crystal	symmetry	method	vibrational free energy at 298 K [meV atom⁻¹]
Ba₄Ir₃TaO₁₂	R-3m	ML-r²SCAN	23
BaLi4Pb2S8	I-42m	ML-r²SCAN	-14
ordered AgGaSe₀.₅S₁.₅	C2	ML-r²SCAN	-28
CaAgP	P63/mmc	ML-r²SCAN	-30
NdV₃O₉	C222₁	ML-r²SCAN	41
Ca₅Au₂O₈	I4/mmm	ML-r²SCAN	26
CrO₂	C2/m	ML-r2SCAN+U	62
Cu₂BaSiTe₃Se	Pm	ML-r2SCAN+rVV10	-50
SrInClO₆	P312	ML-r²SCAN	46
LaSe2	P-1	ML-r2SCAN+rVV10	-50
CsMgI₃	P6₃/mmc	ML-r2SCAN+U+rVV10	-83
Ba₄B₆O₁₂Te	I-43m	ML-r²SCAN	67